Machine-learning estimates, not calculations

[estimated HSE06] monoclinic HfO2, Fe on Hf's site next to Nb on Hf's site (remark: shallow levels aren't counted): ε(+2/+1) above the valence band maximum = 0.5 eV
[surrogate r2SCAN] SiC, +1 state of F atom at an interstitial site, 3C: migration enthalpy = 2.35 eV
[ML-estimated HSE06] bixbyite In2O3 (Ia-3), C replacing an O atom next to a vacant In site: binding energy (positive if they attract) (between neutral defects) = 6.47 eV
[ML-estimated HSE06] α-Al2O3, Te at an O site next to an extra, interstitial F atom (remark: shallow levels aren't counted): transition level above valence band (+4/+3) = 0.18 eV
[ML-HSE06] wurtzite GaN, extra Mn atom between lattice sites adjacent to an interstitial N atom (remark: shallow levels aren't counted): E(+1/0) − E_VBM = 2.41 eV
[ML-r2SCAN] Si3N4, interstitial Al atoms in the -1 charge state, β-phase: energy barrier for diffusion (excluding formation) = 0.49 eV
[ML-HSE06] diamond cubic Si, Bi on Si's site next to interstitial Na (remark: shallow levels aren't counted): ε(+1/0) − E_V = 0.95 eV
[estimated HSE06] hafnon (HfSiO4), S on O's site next to Sr on Si's site (remark: shallow levels aren't counted): E_C − ε(0/-2) = 4.02 eV
[ML-predicted r2SCAN] GeO2 (P3121), Cr_i [+4], α-quartz: rate-limiting migration barrier = 1.02 eV